Calculated results with some random noise added

We ran approximate HSE06 on a La_Hf substitution in HfZrO4 (Pc) (an ordered alloy) and found that its energy of the 0/-1 transition above the valence band top is 1.42 eV. We ran approximate HSE06 on Al on Zn's site next to N on O's site in InGaZnO4 (P2/m) (an ordered alloy) and found that its thermodynamic charge transition level (+1/0) from the valence band is 1.54 eV. We ran approximate HSE06 on As in place of one In atom in zinc-blende InP and found that its transition level above valence band (+1/0) is 1.01 eV. When Ge in place of one Si atom next to substitutional N on the Si sublattice in diamond cubic Si (Fd-3m) is calculated with approximate HSE06, the ε(+1/0) − E_V is -0.18 eV. We ran approximate HSE06 on a complex of the V_N defect and C on the N sublattice at nearest-neighbour separation in β-Si3N4 and found that its transition level above valence band (-2/-3) is 5.9 eV. When the O_i-O_i pair in bixbyite In2O3 is calculated with approximate HSE06, the transition level above valence band (+1/0) is 0.89 eV. We ran approximate HSE06 on the Ge_Y-H_i complex in C-type Y2O3 (remark: some electrons of Ge_Y–H_i(-4) may be the host's own) and found that its ε(-2/-4) referenced to the valence band edge is 5.11 eV. We ran approximate HSE06 on the first-neighbour pair formed by the W monovacancy and interstitial H in 2H-WS2 and found that its ε(-1/-2) − E_V is 0.38 eV. When the nearest-neighbour pair of one Cl atom in place of a host O atom and Mg occupying one Al site in alpha-Al2O3 (R-3c) is calculated with approximate HSE06, the transition level above valence band (+2/0) is 0.92 eV. When C on N's site next to a vacancy of N in orthorhombic Si2N2O is calculated with approximate HSE06 (remark: C_N–v_N can rearrange into a lower defect; at or just beyond a band edge in HSE06), the -2/-3 level relative to the VBM is 6.8 eV. When F substituting for O paired with an O vacancy in rhombohedral LaAlO3 is calculated with approximate HSE06, the transition level above valence band (+3/+2) is 3.15 eV. When O vacancy in monoclinic ZrO2 is calculated with approximate HSE06, the transition level above valence band (0/-1) is 5.28 eV. We ran approximate HSE06 on the 1NN complex of substitutional Al on the Si site with the N-on-O substitution in α-quartz SiO2 (remark: the host may rearrange around Al_Si–N_O(+2)) and found that its thermodynamic +2/+1 level above the valence band is 0.33 eV. When the In_Hf-H_i pair in monoclinic HfO2 is calculated with approximate HSE06, the (+1/0) level measured from the valence band maximum is 0.29 eV. We ran approximate HSE06 on Li on Ga's site next to Li on Ga's site in β-Ga2O3 (remark: the host may rearrange around Li_Ga–Li_Ga(+1)) and found that its +1/0 charge-state transition energy above the VBM is 1.42 eV. When the nearest-neighbour pair of a vacancy on the Si sublattice and the C-on-Si substitution in 4H-SiC is calculated with approximate HSE06 (remark: C_Si–v_Si can rearrange into a lower defect), the energy of the 0/-1 transition above the valence band top is 1.5 eV. When Mg at a site normally held by Sc adjacent to substitutional Mg on the Sc site in cubic Sc2O3 (Ia-3) is calculated with approximate HSE06 (remark: the host may rearrange around Mg_Sc–Mg_Sc(+1)), the transition level above valence band (+1/0) is 0.83 eV. When Al on Si's site next to Ti on Hf's site in hafnon, HfSiO4 is calculated with approximate HSE06, the E(-1/-2) − E_VBM is 4.42 eV.